Values estimated by a neural network for possibly hypothetical materials.

formula; symmetry; system; method; remark; result
ordered Hf0.25Zr0.75Fe2; R3m, #160; -; ML-DFT-r2SCAN; -; absorptive part ε_2 of the complex permittivity for 633 nm light 31.4
CrMnNiZn; F-43m; -; ML-DFT-r2SCAN; -; reflectance at 550 nm 47.1 %
Pt2YSi; P-6m2, #187; -; ML-DFT-r2SCAN; -; electronic DOS g(E_F) 0.377 per eV per atom
Cd2Si3Se6S2; P2, #3; point defect Se_Si, in the growth that favours it most; ML-r2SCAN+rVV10 with HSE06 band edges; further charges may be stable; formation energy E_f of the defect with charge +1 for a Fermi level at the top of the valence band 1.26 eV